About these data: all values are estimated by a machine-learned model of the named method and are neither calculated nor measured. Some random noise has been added.

For the relaxed adhesion energy (work per area to split the interface, minimized over which surface keeps the impurity) of a layer of Cr(110) on a substrate of Si3N4(10-10) (β-silicon nitride structure) with 5.4 atoms/nm² of B sandwiched between them (remark: not checked against measurements), estimated r2SCAN yields 2.8 J/m2.
The estimated r2SCAN value of the work of separation after relaxation for a film of Ir(001) on pseudobrookite-type Ta3N5(011) with 1.1e15 P atoms per square centimetre at the interface (remark: not checked against measurements) is 0.6 J/m².
The estimated r2SCAN work of separation (relaxed separated slabs minus the joined interface, per unit area, with the impurity on its preferred side) for the AgMg(110)/Mg-ended aluminium diboride-type MgB2(0001) interface with H at a coverage of 0.17 ML (remark: not checked against measurements) is 1.62 J/m2.
Our estimated r2SCAN estimate of the separation energy per unit area (after relaxation, impurity kept on the side that minimizes the energy) for Mg(0001) on B-ended MgB2(0001) (aluminium diboride structure) with H impurities at 1.8e14 cm⁻² where the two meet (remark: not checked against measurements) is 3.7 J/m2.
Applied to the interface between Ru(0001) and C-ended WC(0001) (tungsten carbide structure) containing O at 0.62 monolayer coverage (remark: this method has passed no lab check, and failed one on pairs that react), estimated r2SCAN+rVV10 gives the relaxed separation work as 1.78 J/m2.
